Estimated by a model fitted to DFT

formula  space group  system  theory  migration barrier [eV]
diamond-cubic C  #227  vacancy-mediated Mg diffusion on the C sublattice, q=-4  estimated hybrid DFT (HSE06)  7.14
ZrSiO4  I41/amd  Be migration by the interstitial mechanism, zircon-type, charge +2  ML-hybrid DFT (HSE06)  0.37
BAs  F-43m  N migration by the interstitial mechanism, zinc-blende, charge +3  surrogate DFT (r2SCAN)  1.61
hexagonal La₂O₃  #164  migration of the As interstitial, q=+5  surrogate hybrid DFT (HSE06)  1.87
zinc-blende ZnSe  #216  migration of the Pd interstitial, q=0  surrogate DFT (r2SCAN)  0.45
rhombohedral LaAlO₃  #167  migration of the Mo interstitial, q=+2  ML-DFT (r2SCAN)  1.7
zinc-blende GaSb  #216  migration of the Ca interstitial, q=+2  ML-hybrid DFT (HSE06)  1.3
corundum Al₂O₃  #167  migration of the N interstitial, q=-1  estimated DFT (r2SCAN)  1.84
bixbyite Y₂O₃  #206  migration of the Co interstitial, q=+3  surrogate hybrid DFT (HSE06)  1.62
zinc-blende ZnS  #216  vacancy-mediated F diffusion on the S sublattice, q=+1  ML-predicted DFT (r2SCAN)  2.47
β-Ga₂O₃  #12  migration of the Sn interstitial, q=0  ML-estimated hybrid DFT (HSE06)  0.57
zinc-blende AlAs  #216  vacancy-mediated Br diffusion on the As sublattice, q=+3  ML-estimated hybrid DFT (HSE06)  2.54
TiO2  P42/mnm  Be migration by the vacancy mechanism, rutile, on Ti's site, paired with a vacancy of Ti, charge -6  ML-DFT (r2SCAN)  1.5
rock-salt MgO  #225  vacancy-mediated Ge diffusion on the Mg sublattice, q=0  surrogate DFT (r2SCAN)  2.59
4H-SiC  #186  vacancy-mediated Cl diffusion on the Si sublattice, q=-1  ML-estimated hybrid DFT (HSE06)  5.78
garnet Y₃Al₅O₁₂  #230  vacancy-mediated S diffusion on the O sublattice, q=+2  ML-estimated DFT (r2SCAN)  1.83